Predictions of a model fitted to DFT for real and hypothetical materials

S2O2F2 in C2 | ML-r2SCAN | band gap E<sub>g</sub> neglecting spin-orbit coupling (r2SCAN) 2.28 eV
Cs<sub>3</sub>KRe<sub>2</sub>N<sub>6</sub> in Aem2 | ML-r2SCAN | band gap E<sub>g</sub> neglecting spin-orbit coupling (r2SCAN) 1.80 eV
Al<sub>3</sub>RhS<sub>6</sub> in R-3 | ML-r2SCAN | band gap E<sub>g</sub> neglecting spin-orbit coupling (r2SCAN) 1.26 eV
BaAc<sub>2</sub>Mg<sub>3</sub>Mo<sub>6</sub>O<sub>19</sub> in C2/m | ML-r2SCAN | band gap E<sub>g</sub> neglecting spin-orbit coupling (r2SCAN) 0.71 eV
CsRbCd<sub>8</sub>Sb<sub>2</sub>P<sub>4</sub> in C2 | ML-r2SCAN | band gap E<sub>g</sub> neglecting spin-orbit coupling (r2SCAN) 0.56 eV
Pb<sub>2</sub>TeO<sub>4</sub> in Pbam | ML-r2SCAN | band gap E<sub>g</sub> neglecting spin-orbit coupling (r2SCAN) 2.19 eV
K<sub>2</sub>CdAs<sub>2</sub> in Cmcm | ML-r2SCAN | band gap E<sub>g</sub> neglecting spin-orbit coupling (r2SCAN) 0.53 eV
In<sub>2</sub>AsPO<sub>8</sub> in R3m | ML-r2SCAN | band gap E<sub>g</sub> neglecting spin-orbit coupling (r2SCAN) 2.45 eV
C<sub>16</sub>H<sub>8</sub>F<sub>6</sub>O<sub>6</sub>Te<sub>2</sub> in P-1 | ML-r2SCAN | band gap E<sub>g</sub> neglecting spin-orbit coupling (r2SCAN) 1.76 eV
C<sub>12</sub>H<sub>8</sub>MnN<sub>8</sub> in P2<sub>1</sub> | ML-r2SCAN | band gap E<sub>g</sub> neglecting spin-orbit coupling (r2SCAN) 1.82 eV
Cs<sub>2</sub>NaAlAs<sub>2</sub> in Ibam | ML-r2SCAN | band gap E<sub>g</sub> neglecting spin-orbit coupling (r2SCAN) 1.75 eV
sodium antimony disulfide in C2/c | ML-r2SCAN | band gap E<sub>g</sub> neglecting spin-orbit coupling (r2SCAN) 1.10 eV
CaB<sub>2</sub>C<sub>14</sub> in Fmm2 | ML-r2SCAN | band gap E<sub>g</sub> neglecting spin-orbit coupling (r2SCAN) 0.35 eV
Sr<sub>4</sub>P<sub>2</sub>Se in Fd-3m | ML-r2SCAN | band gap E<sub>g</sub> neglecting spin-orbit coupling (r2SCAN) 1.54 eV
K<sub>2</sub>Sr<sub>5</sub>Tl<sub>3</sub>V<sub>5</sub>S<sub>20</sub> in P2/c | ML-r2SCAN | band gap E<sub>g</sub> neglecting spin-orbit coupling (r2SCAN) 1.59 eV
CsRb<sub>3</sub>Ag<sub>2</sub>As<sub>2</sub> in Pm | ML-r2SCAN | band gap E<sub>g</sub> neglecting spin-orbit coupling (r2SCAN) 1.36 eV
Ca<sub>2</sub>Au<sub>2</sub>O<sub>5</sub> in P-1 | ML-r2SCAN | band gap E<sub>g</sub> neglecting spin-orbit coupling (r2SCAN) 1.84 eV
Na<sub>2</sub>(SH)(SeH) in Pm | ML-r2SCAN | band gap E<sub>g</sub> neglecting spin-orbit coupling (r2SCAN) 3.36 eV
CsLa2CuTeSe3 in Fmm2 | ML-r2SCAN | band gap E<sub>g</sub> neglecting spin-orbit coupling (r2SCAN) 1.29 eV
InZr3F15 in P212121 | ML-r2SCAN | band gap E<sub>g</sub> neglecting spin-orbit coupling (r2SCAN) 6.14 eV
C<sub>10</sub>H<sub>14</sub>LiN<sub>5</sub>O<sub>3</sub> in P-1 | ML-r2SCAN | band gap E<sub>g</sub> neglecting spin-orbit coupling (r2SCAN) 3.99 eV
KPdInSe<sub>4</sub> in I4/mcm | ML-r2SCAN | band gap E<sub>g</sub> neglecting spin-orbit coupling (r2SCAN) 0.88 eV
C<sub>6</sub>H<sub>8</sub>Br<sub>2</sub>O<sub>2</sub> in P-1 | ML-r2SCAN | band gap E<sub>g</sub> neglecting spin-orbit coupling (r2SCAN) 4.26 eV
silver aluminum telluride in P6<sub>3</sub>/mmc | ML-r2SCAN | band gap E<sub>g</sub> neglecting spin-orbit coupling (r2SCAN) 0.32 eV